compound & symmetry & method & formation energy [eV/atom] \\
\hline
HfMnTa$_{8}$W$_{5}$ & #74 & ML-r2SCAN & -0.1 \\